Machine-learning estimates, not calculations

## Ta2Ni(101)/LiPb(10-11) interface
ML-r2SCAN+rVV10 results
work of separation: 2.56 J/m²

## Pd2Si(11-21)/trigonal GeO2(01-11) interface
ML-r2SCAN+rVV10 results
remark: this method failed a lab check: work of separation
work of separation: 2.03 J/m²

## Bi(0001)/CuS(0001) interface
ML-r2SCAN+rVV10 results
work of separation: 0.67 J/m²

## W(110) on N-ended Ta2N(−12−11) (ε-Fe2N structure)
ML-r2SCAN+rVV10 results
remark: this method has passed no lab check, and failed one on pairs that react
work of separation: 4.56 J/m²

## IrO2(110)/ZnF2(101) interface
ML-r2SCAN+rVV10 results
remark: this method failed a lab check: work of separation
work of separation: 1.68 J/m²

## TiC(100)/Cu2ZnSiS4(010) interface
ML-r2SCAN+rVV10 results
remark: this method failed a lab check: work of separation
work of separation: 0.79 J/m²

## YNiSb(110)/HfS3(001) interface
ML-r2SCAN+rVV10 results
work of separation: 1.16 J/m²

## cubic CdS(110)/Sm2O2Te(103) interface
ML-r2SCAN+rVV10 results
work of separation: 0.72 J/m²

## hexagonal BN(0001)/MgMoN2(0001) interface
ML-r2SCAN+rVV10 results
work of separation: 0.63 J/m²

## YB2(10-11)/RuB2(001) interface
ML-r2SCAN+rVV10 results
work of separation: 3.04 J/m²

## Mo-terminated SrMoO3(001) with a Ga(010) overlayer
ML-r2SCAN+rVV10 results
remark: this method has passed no lab check, and failed one on pairs that react
work of separation: 1.5 J/m²

## ZrGe2(010)/YbIn(111) interface
ML-r2SCAN+rVV10 results
work of separation: 2.12 J/m²

## Fm-3m Rb2SnCl6(100) on I41/a AgTcO4(112)
ML-r2SCAN+rVV10 results
work of separation: 0.36 J/m²

## Bi2O2Se(112)/LiCoO2(10-14) interface
ML-r2SCAN+rVV10 results
work of separation: 0.81 J/m²

## TaN(10-10) (P-62m)/MgAu(110) interface
ML-r2SCAN+rVV10 results
work of separation: 2.73 J/m²

## Ir2Si(100)/Ac(100) interface
ML-r2SCAN+rVV10 results
work of separation: 4.19 J/m²

## TbMg(110)/CoAl(110) interface
ML-r2SCAN+rVV10 results
work of separation: 2.72 J/m²

## P-6m2 WN(0001) on I-4 Ni3P(101)
ML-r2SCAN+rVV10 results
work of separation: 5.02 J/m²

## NaF(110) with a Fe(110) overlayer
ML-r2SCAN+rVV10 results
remark: this method failed a lab check: a work of adhesion's change between two substrates
work of separation: 0.81 J/m²

## Ti(0001)/ferroelectric orthorhombic ZrO2(100) interface
ML-r2SCAN+rVV10 results
remark: this method failed a lab check: work of separation
work of separation: 3.19 J/m²

## Sb(0001) on TiN(001) (rock salt structure)
ML-r2SCAN+rVV10 results
remark: this method has passed no lab check, and failed one on pairs that react
work of separation: 0.71 J/m²

## I4/mcm Zr2Ni(110) on Pm-3m BaNbO3(111)
ML-r2SCAN+rVV10 results
work of separation: 2.93 J/m²

## CuAu3(100)/ZrTe2(0001) interface
ML-r2SCAN+rVV10 results
work of separation: 1.05 J/m²

## YInO3(10-10)/CaTe(100) interface
ML-r2SCAN+rVV10 results
work of separation: 1.46 J/m²